To the reader: each result here is what a machine-learned model estimates the named functional would give, not a calculation or measurement. Some random noise has been added.

Q: What is the estimated HSE06 neutral complex binding energy for the nearest-neighbour pair of a single Sb atom replacing O and a single Fe atom replacing Si in SiO2? A: 2.8 eV.
What does estimated HSE06 give for the pair dissociation energy (energy needed to split the neutral pair into isolated neutral defects) of the Re_Al substitutional defect and the Al monovacancy on neighbouring sites in θ-Al2O3? 4.0 eV.
We consider the nearest-neighbour configuration of a single Cr interstitial and the Co-on-Sn substitution in SnO2 (P42/mnm), for which the estimated HSE06 pair binding strength (energy by which the neutral pair lies below its separate neutral constituents) is about 3.9 eV.
For the binding energy (cost of moving the two defects far apart, all species neutral) of a single Fe atom replacing Si as a nearest neighbour of substitutional Sb on the O site in α-quartz SiO2, estimated HSE06 yields 3.0 eV.
Estimated HSE06 puts the neutral-pair binding energy for the O_Te substitutional defect as a nearest neighbour of the Cd_Zn substitutional defect in zinc-blende ZnTe at 0.7 eV.
For Fe occupying one Hf site in the first coordination shell of the Hf vacancy in Hf0.5Zr0.5O2 in hafnia's polar orthorhombic form, with Hf and Zr in alternate (001) planes, we find the estimated HSE06 neutral complex binding energy to be 1.0 eV.
Applied to a defect pair in bixbyite Y2O3 with one Se atom in place of a host O atom next to La substituting for Y, estimated HSE06 gives the defect-pair binding energy (all species neutral, positive for attraction) as about 0.6 eV.
The estimated HSE06 functional places the pair binding energy (neutral charge states, negative if unbound) for a single F atom replacing O in the first coordination shell of one Ta atom in place of a host Al atom in Al2O3 (C2/m) at -1.1 eV.
